Estimated by a model fitted to DFT

ML-estimated r2SCAN+rVV10 run on In(101)/Co2AlSi2(11-20) interface finished: separation work = 1.8 J/m²